Approximate values: calculated results with some random noise added.

As for the junction between In₀.₅Ga₀.₅As₀.₁₈₇₅Sb₀.₈₁₂₅ and InAs, pseudomorphic on InAs(001), the CBM of the second layer relative to the first layer with approximate HSE06+SOC comes out at -0.84 eV.
Question: For the junction between AlAs₀.₉₃₇₅P₀.₀₆₂₅ and Al₀.₆₂₅Ga₀.₃₇₅As, pseudomorphic on Al₀.₉₃₇₅Ga₀.₀₆₂₅As(001), what is the CBM of the second layer relative to the first layer in approximate HSE06+SOC? Answer: 0.06 eV.
Result for the junction between GaN and Al₀.₇₅Ga₀.₂₅N, pseudomorphic on GaN(0001), approximate HSE06+SOC level, CBM of the second layer relative to the first layer: about 1.1 eV.
The CBM of the second layer relative to the first layer that approximate HSE06+SOC assigns to the junction between Al₀.₃₁₂₅Ga₀.₆₈₇₅As and GaAs, pseudomorphic on GaAs(110) is -0.32 eV.
The approximate dielectric-dependent hybrid+SOC data give the CBM of the second layer relative to the first layer for the junction between β-Al₀.₂₅In₀.₅Ga₁.₂₅O₃ and β-Al₀.₅In₀.₅GaO₃, pseudomorphic on β-Ga₂O₃(010) as about 0.15 eV.
We report the approximate HSE06+SOC CBM of the second layer relative to the first layer for the junction between AlAs₀.₀₆₂₅P₀.₉₃₇₅ and GaAs, pseudomorphic on GaAs(001) as 0.67 eV.
Question: For the junction between β-AlIn₀.₂₅Ga₀.₇₅O₃ and β-Al₀.₂₅Ga₁.₇₅O₃, pseudomorphic on β-Ga₂O₃(001), what is the CBM of the second layer relative to the first layer in approximate dielectric-dependent hybrid+SOC? Answer: about -0.40 eV.
In the approximate HSE06+SOC description of In0.5625Al0.4375As0.4375P0.5625/InP on InP(110), the CBM of the second layer relative to the first layer is about -0.26 eV.
For In0.0625Al0.875Ga0.0625N/AlN on AlN(0001), the CBM of the second layer relative to the first layer expected from approximate HSE06+SOC is about 0.8 eV.
The approximate HSE06+SOC prediction for the CBM of the second layer relative to the first layer of the junction between Hg₀.₅Mg₀.₅S₀.₈₁₂₅Se₀.₁₈₇₅ and MgS₀.₆₂₅Se₀.₃₇₅, pseudomorphic on InP(001) is 1.4 eV.
For the junction between GaAs₀.₈₇₅P₀.₁₂₅ and Al₀.₅Ga₀.₅As₀.₇₅P₀.₂₅, pseudomorphic on GaAs(001), the CBM of the second layer relative to the first layer expected from approximate HSE06+SOC is 0.05 eV.
The entry for the junction between PbZr₀.₂₅Ge₀.₇₅O₃ and PbTiO₃, pseudomorphic on GdScO₃(001) (remark: this method failed a lab check: barrier for electrons) records the approximate dielectric-dependent hybrid+SOC CBM of the second layer relative to the first layer as about -0.40 eV.
Entry for the junction between PbHf₀.₅Ge₀.₅O₃ and BiScO₃, pseudomorphic on NdScO₃(001) (remark: this method failed a lab check: barrier for electrons): approximate dielectric-dependent hybrid+SOC CBM of the second layer relative to the first layer = 0.20 eV.
When the junction between MgS₀.₃₁₂₅Se₀.₅₆₂₅Te₀.₁₂₅ and InP, pseudomorphic on InP(110) (remark: this method failed a lab check: barrier for electrons) is treated with approximate HSE06+SOC, the CBM of the second layer relative to the first layer is -0.78 eV.
Checked the approximate dielectric-dependent hybrid+SOC CBM of the second layer relative to the first layer for the junction between BaTiO₃ and LaScO₃, pseudomorphic on BaTiO₃(001) (remark: this method failed a lab check: barrier for electrons) and got 2.96 eV.
The short answer is that the approximate HSE06+SOC CBM of the second layer relative to the first layer for the junction between In₀.₇₅Ga₀.₂₅As₀.₈₇₅Sb₀.₁₂₅ and Al₀.₅₆₂₅Ga₀.₄₃₇₅Sb, pseudomorphic on GaSb(001) is 1.4 eV.
In approximate dielectric-dependent hybrid+SOC, the CBM of the second layer relative to the first layer associated with the junction between BaTiO₃ and La₀.₅Bi₀.₅ScO₃, pseudomorphic on La₀.₅Bi₀.₅ScO₃(001) (remark: this method failed a lab check: barrier for electrons) is about 1.1 eV.
